Estimated by a model fitted to DFT

Q: What does surrogate r2SCAN+rVV10 give for MgF$_{2}$ (110) on BaAu$_{2}$P$_{4}$ (001)?
A: The W$_{sep}$ is 0.5 J/m^2.

Q: What does surrogate r2SCAN+rVV10 give for TiAl$_{3}$ (112) on Ru (10-10)?
A: The W$_{sep}$ is 4.79 J/m^2.

Task: estimate the surrogate r2SCAN+rVV10 result for P4/mcc TaTe4(100) on Im-3m Na(100).
Answer: W$_{sep}$ 1.02 J/m^2

Q: What does surrogate r2SCAN+rVV10 give for Fm-3m Au(100) on I41/amd ThCl4(001) (remark: this method failed a lab check: work of separation)?
A: The W$_{sep}$ is 0.36 J/m^2.

Q: What does surrogate r2SCAN+rVV10 give for SnF$_{4}$ (001) on OsAs$_{2}$ (101)?
A: The W$_{sep}$ is 0.63 J/m^2.

Task: estimate the surrogate r2SCAN+rVV10 result for P-3m1 SrMg2As2(10-11) on Fm-3m PbTe(111).
Answer: W$_{sep}$ 0.62 J/m^2

Q: What does surrogate r2SCAN+rVV10 give for the LaGaO$_{3}$ (120)–RuAl (110) interface (remark: this method failed a lab check: a work of adhesion's change between two substrates)?
A: The W$_{sep}$ is 1.66 J/m^2.

Task: estimate the surrogate r2SCAN+rVV10 result for YSi (001) on GaAs (110) (remark: this method failed a lab check: work of separation).
Answer: W$_{sep}$ 1.13 J/m^2